- hexagonal Y₂CuAl₃ (#194): ML-r²SCAN K_0 86 GPa
- (101̄1) trigonal Ni₅CuZn₄ surface (#162): ML-r²SCAN work function 4.44 eV
- MgCO₃(101̄4) (calcite type)–Al(111) interface: ML-r2SCAN+rVV10 (remark: this method failed a lab check) separation work 0.34 J m-2
- AgCd2AlO4 (I-42m), Mg on Al's site: ML-r2SCAN with HSE06 band edges (remark: further charges may be stable) transition level ε(0/-1) measured from the VBM 0.94 eV
- monoclinic Sr₅Ca₂SeS₂O₈ (#12), O vacancy (VO): ML-HSE06 (remark: further charges may be stable) transition level ε(+1/0) measured from the VBM 1.29 eV
- amorphous Si86Al14 oxynitride with 28% N: ML-r2SCAN+rVV10 (remark: a learned potential made the glass) energy of formation ΔE_f -2.36 eV per atom
- (001) tetragonal Sr₃Zr₂O₇ surface (#139): ML-RPBE RPBE adsorption energy of S 0.30 eV
- monoclinic SrLaMgFeO₆ (#7): ML-r²SCAN estimated VBM–CBM gap 1.34 eV
- tetragonal MgP₂ (#96), Se at the P position (SeP): ML-r2SCAN with HSE06 band edges (remark: further charges may be stable) transition level ε(+1/0) measured from the VBM 1.49 eV
- cubic Ti₃In (#221): ML-r²SCAN K_0 107 GPa
- (112̄0) rhombohedral Sr₆ScAl(BO₃)₆ surface (#148): ML-r²SCAN IP 3.84 eV
- InAs/Al₀.₁₈₇₅Ga₀.₈₁₂₅As₀.₃₇₅Sb₀.₆₂₅ interface on a (001) InAs substrate: ML-HSE06 + SOC (remark: this method failed a lab check) E_c(Al₀.₁₈₇₅Ga₀.₈₁₂₅As₀.₃₇₅Sb₀.₆₂₅) - E_c(InAs) 0.69 eV
- rhombohedral K₂HfTe₃O₁₂ (#166): ML-r²SCAN CBM effective mass 0.46 m_0
- monoclinic Nb₂RhIrIn₂ (#6): ML-HSE06 estimated VBM–CBM gap 0.92 eV
- (0001) rhombohedral ordered Ba₃.₇₅Ca₀.₂₅ZnCu₃O₆ surface (#166): ML-r²SCAN surface energy per unit area 0.71 J m-2
- InV3O9 (C2/c), (10-1) surface: ML-r²SCAN IP 8.44 eV
- monoclinic Y₂SiO₅(101̄) grown on fcc Cu(100), lattice match 3: ML-r2SCAN+rVV10 (remark: this method failed a lab check) ideal work of separation (W_sep) 1.13 J m-2
- a-Ge–Si–Se (41 at.% Ge, 29 at.% Si and 30 at.% Se): ML-r²SCAN (remark: a learned potential made the glass) static dielectric constant 15.6
- crystalline Sn₃Pd electrode on a-Al₂O₃, with 2 interfacial O atoms per nm²: ML-r²SCAN (remark: a learned potential made the glass) unrelaxed work of adhesion 1.42 J m-2
- ZrRu2 on Ga2AsP(110): ML-r²SCAN areal energy density of the interface 0.31 J m-2
- ScPd₂Ga/β-Ga₂O₃(100) metal-semiconductor junction: ML-r2SCAN with HSE06 band edges (remark: this method failed a lab check) electron barrier height 0.10 eV
- BL IrPdSe₄: ML-r2SCAN+rVV10 (remark: this method failed a lab check) work of adhesion (W_ad) 0.579 J m-2
- Au₃In/N-terminated diamond(001) metal-semiconductor junction: ML-r2SCAN with HSE06 band edges (remark: this method failed a lab check) electron barrier height 3.35 eV
- β-BaZrF₆, Ca at the Ba position (CaBa): ML-r2SCAN with HSE06 band edges (remark: further charges may be stable) transition level ε(0/-1) measured from the VBM 7.80 eV
- crystalline AuTa on amorphous HfSiO4 with 2 O/nm² between them: ML-r²SCAN (remark: a learned potential made the glass; this method failed a lab check) effective metal work function 4.57 eV
- In0.0625Ga0.9375As0.5625Sb0.4375/In0.4375Al0.5Ga0.0625As0.1875Sb0.8125 on AlSb(001): ML-HSE06 + SOC (remark: this method failed a lab check) E_v(In₀.₀₆₂₅Ga₀.₉₃₇₅As₀.₅₆₂₅Sb₀.₄₃₇₅) - E_v(In₀.₄₃₇₅Al₀.₅Ga₀.₀₆₂₅As₀.₁₈₇₅Sb₀.₈₁₂₅) 0.17 eV
- Na4Ho3BiTe8 (R-3m), Bi and Ho on each other's sites, charge: 0: ML-r2SCAN+rVV10 defect formation energy E_form of a closely spaced antisite pair 0.00 eV
- BL P₂Se₃: ML-r2SCAN+rVV10 (remark: this method failed a lab check) work of adhesion (W_ad) 0.267 J m-2
- KₓAg₁₋ₓNbO₃ (x = 0.5)/PbSnO₃ interface on a (001) SrTiO₃ substrate: an ML model of a dielectric-dependent hybrid + SOC (remark: this method failed a lab check) E_c(PbSnO₃) - E_c(K₀.₅Ag₀.₅NbO₃) 0.68 eV
- a-SiTaOx (Si:Ta = 69:31): ML-r²SCAN (remark: a learned potential made the glass) per-atom formation energy -2.93 eV per atom
- CaMoO₄(001) (scheelite type)–Ni(001) interface: ML-r2SCAN+rVV10 with HSE06 band edges electron barrier height 0.74 eV
- β-Ga₂O₃/β-AlInₓGa₁₋ₓO₃ (x = 0.25) interface on a (010) β-Al₁.₂₅In₀.₂₅Ga₀.₅O₃ substrate: an ML model of a dielectric-dependent hybrid + SOC (remark: this method failed a lab check) E_v(β-Ga₂O₃) - E_v(β-AlIn₀.₂₅Ga₀.₇₅O₃) 0.07 eV